According to ML-r2SCAN meta-GGA, Ag3Sn (#25) has an unscreened intraband plasma energy of 7.38 eV. According to ML-r2SCAN meta-GGA, Ta3WSiB4 (#59) has an unscreened intraband plasma energy of 4.60 eV. At the ML-r2SCAN meta-GGA level, Ta2NiRhV (P4/mmm) shows an unscreened intraband plasma energy of 4.00 eV. At the ML-r2SCAN meta-GGA level, Na3GaSi3AsPd16 (#42) shows an unscreened intraband plasma energy of 3.23 eV. According to ML-r2SCAN meta-GGA, La4AuIn (#15) has an unscreened intraband plasma energy of 2.32 eV. At the ML-r2SCAN meta-GGA level, U3MgC (I4/mcm) shows an unscreened intraband plasma energy of 2.12 eV. At the ML-r2SCAN meta-GGA level, Sr8MgAg5Hg (#38) shows an unscreened intraband plasma energy of 2.91 eV. According to ML-r2SCAN meta-GGA, Sc4As3S (#65) has an unscreened intraband plasma energy of 3.99 eV. According to ML-r2SCAN+rVV10, CuSnBi2 (Imm2) has an unscreened intraband plasma energy of 5.35 eV. At the ML-r2SCAN meta-GGA level, TiFePtTa (#25) shows an unscreened intraband plasma energy of 3.56 eV. According to ML-r2SCAN meta-GGA, Ta2Ga3Al3 (P-4m2) has an unscreened intraband plasma energy of 1.95 eV. At the ML-r2SCAN meta-GGA level, HfZr4Ag (#123) shows an unscreened intraband plasma energy of 3.73 eV. According to ML-r2SCAN meta-GGA, Ti8NbMo2 (#12) has an unscreened intraband plasma energy of 2.85 eV. According to ML-r2SCAN meta-GGA, Ge6CuAs (#200) has an unscreened intraband plasma energy of 2.55 eV. According to ML-r2SCAN+rVV10, SrCoSc2S6 (#148) has an unscreened intraband plasma energy of 1.46 eV. According to ML-r2SCAN meta-GGA, TaOs3B4 (#63) has an unscreened intraband plasma energy of 3.92 eV. According to ML-r2SCAN meta-GGA, La4Ni (I4/m) has an unscreened intraband plasma energy of 2.83 eV. At the ML-r2SCAN meta-GGA level, Lu2Cd6In3F16 (#22) shows an unscreened intraband plasma energy of 2.00 eV. At the ML-r2SCAN meta-GGA level, CaLa2Pb2 (#12) shows an unscreened intraband plasma energy of 1.34 eV. At the ML-r2SCAN meta-GGA level, YLaPtGe3 (#69) shows an unscreened intraband plasma energy of 3.12 eV. According to ML-r2SCAN meta-GGA, YMnIn4 (#63) has an unscreened intraband plasma energy of 4.03 eV. At the ML-r2SCAN meta-GGA level, CaPd2Zn2 (P4/nmm) shows an unscreened intraband plasma energy of 4.43 eV. At the ML-r2SCAN meta-GGA level, SrCuSn (#62) shows an unscreened intraband plasma energy of 3.17 eV. According to ML-r2SCAN meta-GGA, Zr3Co2Cu3 (#189) has an unscreened intraband plasma energy of 3.17 eV. At the ML-r2SCAN meta-GGA level, Mg4Al5 (Cmmm) shows an unscreened intraband plasma energy of 8.11 eV. According to ML-r2SCAN meta-GGA, LaV9Cu2Ni10 (#65) has an unscreened intraband plasma energy of 2.40 eV. According to ML-r2SCAN+rVV10, Mg2InBi (#123) has an unscreened intraband plasma energy of 7.89 eV. According to ML-r2SCAN meta-GGA, AgRhSn4 (#65) has an unscreened intraband plasma energy of 4.47 eV. According to ML-r2SCAN meta-GGA, ZrTi4Fe14Ge4Te (Pmmm) has an unscreened intraband plasma energy of 2.73 eV. At the ML-r2SCAN meta-GGA level, HfPdAgAl (#216) shows an unscreened intraband plasma energy of 4.39 eV. According to ML-r2SCAN meta-GGA, Ca2IrPt3Si4 (#115) has an unscreened intraband plasma energy of 4.32 eV. At the ML-r2SCAN meta-GGA level, Ca3Pt3C4O2 (#123) shows an unscreened intraband plasma energy of 3.27 eV.